{"formula": "interface between Co3Nb and Al2O3", "xc": "ML-r2SCAN meta-GGA", "remark": "a learned potential made the glass; this method failed a lab check", "effective work function [eV]": 4.2}
{"formula": "interface between MnAg and Al2O3, with 7 O/nm² at the interface", "xc": "ML-r2SCAN meta-GGA", "remark": "a learned potential made the glass; this method failed a lab check", "effective work function [eV]": 5.4}
{"formula": "interface between crystalline Co and HfO2, with 4.5 O/nm² at the interface", "xc": "ML-r2SCAN meta-GGA", "remark": "a learned potential made the glass; this method failed a lab check", "effective work function [eV]": 5.1}
{"formula": "interface between largely disordered Ni3Cd and HfO2, with 2 O/nm² at the interface", "xc": "ML-r2SCAN meta-GGA", "remark": "a learned potential made the glass; this method failed a lab check", "effective work function [eV]": 4.7}
{"formula": "Al3Cd on amorphous ZrO2", "xc": "ML-r2SCAN meta-GGA", "remark": "a learned potential made the glass; this method failed a lab check", "effective work function [eV]": 3.6}
{"formula": "Y3Ni on amorphous ZrO2", "xc": "ML-r2SCAN meta-GGA", "remark": "a learned potential made the glass; this method failed a lab check", "effective work function [eV]": 3.6}
{"formula": "interface between TaRu and ZrO2", "xc": "ML-r2SCAN meta-GGA", "remark": "a learned potential made the glass; this method failed a lab check", "effective work function [eV]": 4.0}
{"formula": "interface between largely disordered NiZr and Al2O3, with 2 O/nm² at the interface", "xc": "ML-r2SCAN meta-GGA", "remark": "a learned potential made the glass; this method failed a lab check", "effective work function [eV]": 3.6}
{"formula": "interface between crystalline Ti3Hf and Al2O3", "xc": "ML-r2SCAN meta-GGA", "remark": "a learned potential made the glass; this method failed a lab check", "effective work function [eV]": 3.6}
{"formula": "interface between largely disordered Ba3Pt and HfO2, with 4.5 O/nm² at the interface", "xc": "ML-r2SCAN meta-GGA", "remark": "a learned potential made the glass; this method failed a lab check", "effective work function [eV]": 3.3}
{"formula": "interface between TcZr and ZrO2", "xc": "ML-r2SCAN meta-GGA", "remark": "a learned potential made the glass; this method failed a lab check", "effective work function [eV]": 3.8}
{"formula": "interface between crystalline SrWN2 and Al2O3", "xc": "ML-r2SCAN meta-GGA", "remark": "a learned potential made the glass; this method failed a lab check", "effective work function [eV]": 3.6}
{"formula": "interface between crystalline IrBe and HfO2, with 7 O/nm² at the interface", "xc": "ML-r2SCAN meta-GGA", "remark": "a learned potential made the glass; this method failed a lab check", "effective work function [eV]": 4.8}
{"formula": "interface between PbSn and ZrO2, with 4.5 O/nm² at the interface", "xc": "ML-r2SCAN meta-GGA", "remark": "a learned potential made the glass; this method failed a lab check", "effective work function [eV]": 4.6}
{"formula": "interface between largely disordered Tl and Al2O3, with 2 O/nm² at the interface", "xc": "ML-r2SCAN meta-GGA", "remark": "a learned potential made the glass; this method failed a lab check", "effective work function [eV]": 4.5}
{"formula": "interface between crystalline OsZrC2 and ZrO2, with 2 O/nm² at the interface", "xc": "ML-r2SCAN meta-GGA", "remark": "a learned potential made the glass; this method failed a lab check", "effective work function [eV]": 4.1}